Approximate values from a learned model for materials that may not exist:

Calculations on CoFe(VO4)2 (P21/m) with ML-r2SCAN+U shifted to the HSE06 gap yield a theoretical maximum power conversion efficiency of a 0.5 μm thick solar cell from direct absorption of 5.0 %. With ML-DFT (r2SCAN), we obtain for PtCuRhAl (Cmme) an elastic constant C13 of 179 GPa.